Surrogate-model predictions for materials that may not exist:

Crystal, Symmetry, System, Method, Remark, Result
a-Sm0.8Y0.2O1.09N0.27 on a MoS2 monolayer substrate, -, -, ML-r²SCAN with hybrid band edges, a learned potential made the glass; this method failed a lab check; 4f levels left out, electron tunneling barrier 2.59 eV
PrNiGeH2, P63/mmc, -, ML-r2SCAN meta-GGA, -, ρ(300 K) 16.9 uOhm cm
monoclinic MoSn3P5, P21/m, -, ML-r²SCAN+rVV10, -, predicted electronic band gap 0.00 eV
InGaAs (18.75% In)/In0.1875Al0.25Ga0.5625As0.4375P0.5625 heterostructure on GaAs(001), -, -, ML-HSE06 + SOC, this method failed a lab check, conduction band lineup (second layer measured from the first layer) 0.50 eV
orthorhombic La3Cr5Cu6Ni7, Cmmm, (131) face, an ML model of the study of adsorption in HSE06+D4 (starting from r²SCAN's structures), -, E_ads of OH (HSE06+D4) -1.84 eV
orthorhombic SnRb2PdO5, Immm, -, ML-r2SCAN meta-GGA, -, B0 94 GPa
monolayer MoTe2 on ZrSiTe, -, -, ML-r²SCAN+rVV10, -, unrelaxed work of separation W_sep 0.29 J/m2
Y2PtZrO6, C2/m, -, ML-r2SCAN meta-GGA, -, B0 176 GPa
monoclinic Rb3NiO2, P21/c, -, ML-HSE06 hybrid DFT, -, high-frequency dielectric constant ε∞ 3.07
rhombohedral Mg8Ti6Ni, R-3m, -, ML-r2SCAN meta-GGA, -, predicted electronic band gap 0.00 eV
"melt-quenched amorphous As–Sb–Te–Se (10 at.% As, 11 at.% Sb, 44 at.% Te and 35 at.% Se)", -, -, an ML model of a learned potential, -, density 5.28 g/cc
tetragonal Li2SrGeS4, I-42m, -, "ML-r²SCAN, averaged at 300 K, over all directions", -, mean hole effective mass mh* 0.95 mₑ